Approximate values from a learned model for real and hypothetical materials (not simulated directly)

[ML-r2SCAN+rVV10 shifted to the HSE06 gap] trigonal TlScGeCl6 (P312, #149): absorption threshold for vertical transitions at α = 10 μm⁻¹ = 4.40 eV
[ML-r2SCAN shifted to the HSE06 gap with spin–orbit coupling] tetragonal FrAt2 (I4/mmm, #139): absorption threshold for vertical transitions at α = 10 μm⁻¹ = 1.63 eV
[ML-r2SCAN shifted to the HSE06 gap with spin–orbit coupling] trigonal FrNaPoCl6 (P312, #149): absorption threshold for vertical transitions at α = 10 μm⁻¹ = 3.50 eV
[ML-r2SCAN+rVV10 shifted to the HSE06 gap] Ba7Br2Cl12 (P-6): absorption threshold for vertical transitions at α = 10 μm⁻¹ = 6.90 eV
[ML-r2SCAN+rVV10 shifted to the HSE06 gap] triclinic P16H19N2Sb (P-1, #2): absorption threshold for vertical transitions at α = 10 μm⁻¹ = 3.28 eV
[ML-r2SCAN+U shifted to the HSE06 gap] cuspidine-type Gd4Ga2O9: absorption threshold for vertical transitions at α = 10 μm⁻¹ = 6.01 eV
[ML-r2SCAN+U shifted to the HSE06 gap] monoclinic Hg3Se8 (P2/c, #13): absorption threshold for vertical transitions at α = 10 μm⁻¹ = 2.03 eV
[ML-r2SCAN shifted to the HSE06 gap] cubic Rb2ThTeO6 (Fm-3m, #225): absorption threshold for vertical transitions at α = 10 μm⁻¹ = 5.93 eV
[ML-r2SCAN+U shifted to the HSE06 gap] trigonal AlCoUO6 (P-31c, #163): absorption threshold for vertical transitions at α = 10 μm⁻¹ = 3.59 eV
[ML-r2SCAN+rVV10 shifted to the HSE06 gap] triclinic Na4TeRu2Br4Cl12 (P-1, #2): absorption threshold for vertical transitions at α = 10 μm⁻¹ = 2.12 eV
[ML-r2SCAN+rVV10 shifted to the HSE06 gap] Rb3AuCl2 (I4/mmm): absorption threshold for vertical transitions at α = 10 μm⁻¹ = 3.74 eV
[ML-r2SCAN+rVV10 shifted to the HSE06 gap] KH2ICl8 (P-1): absorption threshold for vertical transitions at α = 10 μm⁻¹ = 3.36 eV